A machine-learned model estimated all of the following values to approximate the stated functional; they are not calculations or measurements. Some random noise has been added.

If surrogate HSE06 is used for silicon with interstitial Na sitting right next to the Fe_i defect, the resulting binding energy (neutral pair relative to its separate neutral parts, positive if bound) is 1.1 eV.
Based on surrogate HSE06, the incremental interstitial binding energy for a single Zn interstitial held at a complex of one vacancy and three Te on adjoining lattice sites in Ge (remark: all defects neutral) is estimated at about 1.9 eV.
Surrogate HSE06 predicts the interstitial trapping energy for the complex formed when an extra F atom between lattice sites joins the C3V cluster in silicon (remark: all defects neutral) to be about 3.72 eV.
For the attachment energy (one extra neutral interstitial joining a neutral cluster, positive if bound) of interstitial C added to the dopant-decorated vacancy AsV in Ge, surrogate HSE06 yields 3.9 eV.
Applied to the nearest-neighbour configuration of an extra Fe atom between lattice sites and Cu at a site normally held by Ge in Ge, surrogate HSE06 gives the neutral binding energy (referenced to the two isolated neutral defects, positive if pairing is favoured) as about 2.09 eV.
For the total neutral-cluster binding energy of a single Bi3AlV defect in silicon, surrogate HSE06 yields 6.85 eV.
When the Ba_Ge substitutional defect and Se substituting for Si on neighbouring sites in SiGe (F-43m) is treated with surrogate HSE06, the neutral complex binding energy is about 2.9 eV.
